Estimated by a model fitted to DFT

ML-predicted HSE06 predicts that an Al atom occupying a Si site next to Te replacing a Si atom in 4H-SiC has a binding energy at E_F = the valence band's top of 0.73 eV.
ML-predicted HSE06 predicts that Y at a site normally held by Ga adjacent to the F interstitial in hexagonal GaN has a complex binding energy, Y_Ga(0) + F_i(0) → Y_Ga–F_i(0) of 0.71 eV.
ML-estimated HSE06 gives the C interstitial and Nb on the Zr sublattice side by side in monoclinic ZrO2 in P21/c a binding energy at E_F = mid-gap of -0.32 eV.
ML-HSE06 gives copper substituting for zinc paired with interstitial fluorine in wurtzite ZnO in P63mc a binding energy with pair and constituents neutral of 0.49 eV.
estimated HSE06 predicts that Ca on In's site next to P on Ga's site in crystalline InGaZnO4, with Ga and Zn ordered in rows has a charge-conserving binding energy for Ca_In(-1) + P_Ga(+2) → Ca_In–P_Ga(+1) of 0.79 eV.
ML-predicted HSE06 gives a complex of Ca on the In sublattice and Ge occupying one In site at nearest-neighbour separation in zinc-blende InP a binding energy of the neutral pair of 1.72 eV.
surrogate HSE06 predicts that a complex of Be in place of one Mo atom and a F interstitial in bulk 2H-MoS2 has a binding energy with pair and constituents neutral of 0.79 eV.
surrogate HSE06 predicts that Si occupying one Y site in the first coordination shell of a single C atom replacing O in cubic Y2O3 in Ia-3 has a binding energy (positive if they attract) (between neutral defects) of 3.71 eV.
ML-HSE06 predicts that the O_N-Ta_Si pair in beta-Si3N4 in P63/m has a binding energy with the Fermi level at the conduction band's bottom of 0.84 eV.
ML-HSE06 gives Mo at an Al site next to interstitial Cu in α-Al2O3 an energy gain upon Mo_Al(0) + Cu_i(+1) → Mo_Al–Cu_i(+1) of 0.61 eV.
ML-predicted HSE06 gives the nearest-neighbour configuration of N substituting for O and interstitial Ni in bixbyite In2O3 a binding energy (positive if they attract) (Fermi level at the host's own trapped hole's level) of -2.54 eV.
ML-predicted HSE06 predicts that Li substituting for B as a nearest neighbour of substitutional Si on the N site in bulk hexagonal BN has a binding energy for Li_B(+1) + Si_N(+2) → Li_B–Si_N(+3) of 7.46 eV.
surrogate HSE06 gives a single P atom replacing O and an empty O lattice site on neighbouring sites in Hf0.5Zr0.5O2 in hafnia's polar orthorhombic form, with Hf and Zr in alternate (001) planes a complex binding energy with E_F at the host's own trapped hole's level of -2.47 eV.
ML-estimated HSE06 gives the 1NN complex of an extra K atom between lattice sites with Re occupying one La site in rhombohedral LaAlO3 a binding energy (positive if they attract) (Fermi level at the valence band's top) of -0.11 eV.
ML-HSE06 gives the 1NN complex of the Hf_i defect with the Ba-on-Hf substitution in baddeleyite-type HfO2 a complex binding energy, Ba_Hf(-2) + Hf_i(-1) → Ba_Hf–Hf_i(-3) of 0.26 eV.
ML-HSE06 predicts that substitutional Ga on the Si sublattice beside C substituting for O in orthorhombic Si2N2O has a charge-conserving binding energy for C_O(+1) + Ga_Si(+1) → C_O–Ga_Si(+2) of 2.45 eV.
surrogate HSE06 gives Nb occupying one Ga site with the W_Ga substitutional defect as its nearest neighbour in zinc-blende GaAs a binding energy (positive if they attract) (Nb_Ga(0) + W_Ga(0) → Nb_Ga–W_Ga(0)) of 0.32 eV.
ML-estimated HSE06 gives boron on the silicon site next to substitutional lanthanum on the silicon sublattice in hafnon, HfSiO4 a binding energy of the +1 complex of 1.67 eV.
surrogate HSE06 gives the nearest-neighbour pair of a single Te atom replacing C and one P atom in place of a host C atom in diamond a binding energy (positive if they attract) (P_C(+1) + Te_C(+2) → P_C–Te_C(+3)) of -3.57 eV.
estimated HSE06 predicts that the Ge_i-Mn_i pair in germanium has a binding energy (positive if they attract) (Ge_i(0) + Mn_i(+1) → Ge_i–Mn_i(+1)) of 1.43 eV.
ML-predicted HSE06 gives Fe on Ga's site next to Sb on Ga's site in β-Ga2O3 a binding energy (positive if they attract) (Fe_Ga(0) + Sb_Ga(+1) → Fe_Ga–Sb_Ga(+1)) of 0.48 eV.
estimated HSE06 predicts that the C_Ga-Sr_Ga complex in zinc-blende GaP has a binding energy (positive if they attract) (C_Ga(-1) + Sr_Ga(-1) → C_Ga–Sr_Ga(-2)) of 0.47 eV.
surrogate HSE06 gives one C atom in place of a host O atom immediately neighbouring an interstitial N atom in alpha-quartz GeO2 a binding energy (positive if they attract) (C_O(0) + N_i(+1) → C_O–N_i(+1)) of 3.87 eV.
estimated HSE06 gives the B_W-Nb_W complex in bulk 2H-WS2 a binding energy with the Fermi level at the conduction band's bottom of -1.27 eV.
ML-HSE06 predicts that the Be_i-Ni_i pair in SiGe, ordered as zinc blende (the real alloy is random) has a reaction energy gain for Be_i(+2) + Ni_i(0) → Be_i–Ni_i(+2) of 0.21 eV.
ML-estimated HSE06 predicts that the F interstitial next to interstitial Mn in diamond cubic Si in Fd-3m has a binding energy associated with F_i(-1) + Mn_i(+1) → F_i–Mn_i(0) of 1.3 eV.
estimated HSE06 gives yttrium replacing a titanium atom paired with a vacancy on the oxygen site in tetragonal SrTiO3 in I4/mcm an equilibrium binding energy at the conduction band's bottom of -0.13 eV.
ML-predicted HSE06 predicts that one Ca atom in place of a host Mg atom as a nearest neighbour of Li on the Mg sublattice in rock-salt MgO has a charge-neutral pair binding energy of 0.36 eV.
ML-HSE06 gives the nearest-neighbour pair of As occupying one O site and an interstitial Cu atom in α-quartz SiO2 a binding energy (positive if they attract) (As_O(+2) + Cu_i(+2) → As_O–Cu_i(+4)) of -1.42 eV.
ML-estimated HSE06 predicts that the nearest-neighbour pair of substitutional N on the As site and Ti on the B sublattice in zinc-blende BAs has a charge-neutral pair binding energy of 1.26 eV.